| Formula | Method | Remark | Work of separation [J/m²] |
|---|---|---|---|
| emplectite BiCuS₂(001) on top of trigonal HfSe₂(0001) | ML-r²SCAN+rVV10 | this method failed a lab check | 0.27 |
| tetragonal InGaP₂(112) [zincblende (110)] on top of orthorhombic Ca₂SiO₄(100) | ML-r²SCAN+rVV10 | this method failed a lab check | 0.64 |
| rutile RuO₂(100) on top of rhombohedral TlSbTe₂(11-20) | ML-r²SCAN+rVV10 | this method failed a lab check | 0.95 |
| fcc Pt(111) on top of CdGa₂(111) [Fm-3m] | ML-r²SCAN+rVV10 | this method failed a lab check | 3.22 |
| hexagonal CrSb(0001) on top of sulvanite-type Cu₃TaTe₄(100) | ML-r²SCAN+rVV10 | this method failed a lab check | 1.36 |
| I4/mmm Sr2ZnN2(001) on P4/mmm MnIr(110) | ML-r²SCAN+rVV10 | this method failed a lab check | 1.78 |
| fergusonite PrNbO₄(010) on top of β-YSF(0001) | ML-r²SCAN+rVV10 | this method failed a lab check | 1.12 |
| TiSi₂(001) [Fddd] on top of rhombohedral RbLaS₂(10-14) | ML-r²SCAN+rVV10 | this method failed a lab check | 0.85 |
| Fm-3m NaCl(100) on I4mm BaSrTi2O6(100) [perovskite (110)] | ML-r²SCAN+rVV10 | this method failed a lab check | 0.60 |
| tetragonal CuAl₂(211) on top of orthorhombic Pd₃S(110) | ML-r²SCAN+rVV10 | this method failed a lab check | 3.62 |
| hexagonal ZrB₂(11-20) on top of cubic HfC(100), fit 2 | ML-r²SCAN+rVV10 | this method failed a lab check | 3.08 |
| chalcopyrite AgAlTe₂(110) on top of chalcopyrite CaGeN₂(100) | ML-r²SCAN+rVV10 | this method failed a lab check | 1.47 |
| hexagonal InGaO₃(10-12) on top of BaHgF₄(010) [Cmc2₁] | ML-r²SCAN+rVV10 | this method failed a lab check | 1.12 |
| cubic Rb₂Te(111) on top of trigonal Ag₂BaS₂(0001) | ML-r²SCAN+rVV10 | this method failed a lab check | 0.66 |
| half-Heusler TaRuSb(110) on top of cubic BeSe(110) | ML-r²SCAN+rVV10 | this method failed a lab check | 1.09 |
| P6/mmm VB2(10-11) on R-3m Al4C3(0001) | ML-r²SCAN+rVV10 | this method failed a lab check | 1.30 |
| monoclinic CuAl(11-2) on top of cubic CaSe(100) | ML-r²SCAN+rVV10 | this method failed a lab check | 0.84 |
| tetragonal YSi₂(001) on top of hexagonal SrIn₂P₂(0001) | ML-r²SCAN+rVV10 | this method failed a lab check | 1.73 |
| cubic LaSb(100) on top of cubic ScAuSn(100) | ML-r²SCAN+rVV10 | this method failed a lab check | 1.39 |
| I4/mcm TiSb2(112) on P63/mmc Ta4AlC3(0001) | ML-r²SCAN+rVV10 | this method failed a lab check | 3.04 |
| Pbam PbZrO3(001) on Fm-3m KBr(100) | ML-r²SCAN+rVV10 | this method failed a lab check | 0.79 |
| hcp Tl(0001) on top of tetragonal TiAl₃(101) | ML-r²SCAN+rVV10 | this method failed a lab check | 1.73 |
| cubic NdSe(100) on top of monoclinic Ta₂O₅(100) | ML-r²SCAN+rVV10 | this method failed a lab check | 1.13 |
| I4/mmm Sr2ZnN2(001) on Fd-3m Y2Ti2O7(100) | ML-r²SCAN+rVV10 | this method failed a lab check | 1.30 |
| tetragonal CdZnTe₂(001) [zincblende (100)] on top of hexagonal Hf(10-10) | ML-r²SCAN+rVV10 | this method failed a lab check | 2.21 |
| fluorite-type NiSi₂(111) on top of spinel Co₃O₄(100) | ML-r²SCAN+rVV10 | this method failed a lab check | 3.25 |
| cubic SrTl(110) on top of hexagonal Ti(0001) | ML-r²SCAN+rVV10 | this method failed a lab check | 2.22 |
| Fm-3m TaN(100) on Pnnm FeSe2(101) | ML-r²SCAN+rVV10 | this method failed a lab check | 1.72 |
| orthorhombic PtSi(100) on top of fcc Ag(100) | ML-r²SCAN+rVV10 | this method failed a lab check | 2.38 |
| F-43m CdS(100) on P-4m2 AlInP2(100) [zincblende (110)] | ML-r²SCAN+rVV10 | this method failed a lab check | 1.11 |
| tetragonal FePt(001) on top of hexagonal CdSe(10-10) | ML-r²SCAN+rVV10 | this method failed a lab check | 1.77 |
| rhombohedral MoB₂(10-11) on top of hexagonal Ti₃Se₄(10-10) | ML-r²SCAN+rVV10 | this method failed a lab check | 2.24 |